Estimated by a model fitted to DFT

formula & method & remark & work of separation [J m-2] \\
\hline
Pbcn W2C(101) on R-3m Bi(0001) & surrogate r2SCAN+rVV10 & - & 2.24 \\
calcium fluoride (111) (Fm$\bar{3}$m) with a RbErO$_2$(0001) (R$\bar{3}$m) overlayer & surrogate r2SCAN+rVV10 & - & 0.17 \\
Fm-3m Al(111) on R-3m KLaO2(10-14) & surrogate r2SCAN+rVV10 & this method failed a lab check: work of separation & 0.87 \\
gadolinium orthogallate (100) (Pnma) with a nickel germanide (101) (Pnma) overlayer & surrogate r2SCAN+rVV10 & this method failed a lab check: work of separation & 1.52 \\
sodium bromide (110) (Fm$\bar{3}$m) with a LaMg$_2$(100) (Fd$\bar{3}$m) overlayer & surrogate r2SCAN+rVV10 & this method failed a lab check: work of separation & 0.67 \\
silicon disulfide (010) (Ibam) with an iridium(110) (Fm$\bar{3}$m) overlayer & surrogate r2SCAN+rVV10 & this method failed a lab check: work of separation & 1.33 \\
boron nitride (100) (F$\bar{4}$3m) with a Nb$_3$Te$_4$(10$\bar{1}$0) (P6$_3$/m) overlayer & surrogate r2SCAN+rVV10 & this method failed a lab check: work of separation & 1.71 \\
ruthenium dioxide (110) (P4$_2$/mnm) with a VIr$_3$(110) (Pm$\bar{3}$m) overlayer & surrogate r2SCAN+rVV10 & - & 3.33 \\
Pnma TiSi(210) on C2/m CoGe(100) & surrogate r2SCAN+rVV10 & - & 2.89 \\
Fm-3m Al(111) on P-3m1 Sm2O2Se(01-11) & surrogate r2SCAN+rVV10 & this method failed a lab check: work of separation & 1.01 \\
VNi$_3$(001) (I4/mmm) with a ZrPtGe(100) (Pnma) overlayer & surrogate r2SCAN+rVV10 & - & 4.04 \\
silver subfluoride (10$\bar{1}$0) (P$\bar{3}$m1) with a Pt$_3$Te$_4$(0001) (R$\bar{3}$m) overlayer & surrogate r2SCAN+rVV10 & - & 0.81 \\
cobalt disilicide (110) (Fm$\bar{3}$m) with a VRh$_3$(111) (Pm$\bar{3}$m) overlayer & surrogate r2SCAN+rVV10 & - & 4.61 \\
Bi$_2$GeO$_5$(110) (Cmc2$_1$) with a Pd$_7$Se$_2$(001) (P2$_1$/c) overlayer & surrogate r2SCAN+rVV10 & this method failed a lab check: work of separation & 0.94 \\
praseodymium oxytelluride (101) (I4/mmm) with a NbRu(101) (P4/mmm) overlayer & surrogate r2SCAN+rVV10 & this method failed a lab check: work of separation & 1.45 \\
zirconium(0001) (P6$_3$/mmc) with a NdCd(100) (Pm$\bar{3}$m) overlayer & surrogate r2SCAN+rVV10 & - & 2.72 \\